# ML estimates (not calculations)

With ML-r²SCAN, we obtain for ScCu/AlGaAs2 (110) an interfacial energy σ of -0.78 J/m².
Calculations on VPt/GaSb (100) with ML-r²SCAN yield an interfacial energy σ of 0.72 J/m².
Calculations on NiSb/SiGe (110) with ML-r²SCAN yield an interfacial energy σ of 0.69 J/m².
With ML-r²SCAN, we obtain for Ti3Rh5/CdSe (0001) an interfacial energy σ of 0.76 J/m².
Calculations on NbPtSi/β-Ga2O3 (100) with ML-r²SCAN yield an interfacial energy σ of 0.84 J/m².
Calculations on Hf4CuSi4 on Ga2AsSb(001) with ML-r²SCAN yield an interfacial energy σ of 0.67 J/m².
With ML-r²SCAN, we obtain for HfAl3/CdSe (0001) an interfacial energy σ of 0.48 J/m².
Calculations on TiSb2/ZnO (000-1) with ML-r²SCAN yield an interfacial energy σ of -1.84 J/m².
With ML-r²SCAN, we obtain for Ti2AlC/Ge (100) an interfacial energy σ of -0.01 J/m².
With ML-r²SCAN, we obtain for ZrCr2 on AlGaN2(000-1) an interfacial energy σ of -0.26 J/m².
Calculations on AuPb2 on β-Ga2O3(-201) with ML-r²SCAN yield an interfacial energy σ of 1.05 J/m².
Calculations on MoAl5/GaAs (100) with ML-r²SCAN yield an interfacial energy σ of 1.05 J/m².
Calculations on TaC/β-Ga2O3 (010) with ML-r²SCAN yield an interfacial energy σ of 1.22 J/m².
Calculations on GdSi on AlN(0001) with ML-r²SCAN yield an interfacial energy σ of 1.73 J/m².
Calculations on Sn on AlGaAs2(110) with ML-r²SCAN yield an interfacial energy σ of 0.53 J/m².
Calculations on Ti5Si3/ZnTe (001) with ML-r²SCAN yield an interfacial energy σ of 0.84 J/m².